Estimates for ideal, clean interfaces

1. cubic LaSe(100) on a hexagonal AuSn(0001) substrate: ML-estimated r²SCAN+rVV10 work of interfacial separation 1.65 J/m^2
2. cubic LaRu2(110) on a tetragonal Ga2Te5(101) substrate: ML-estimated r²SCAN+rVV10 (remark: this method failed a lab check: work of separation) work of interfacial separation 2.66 J/m^2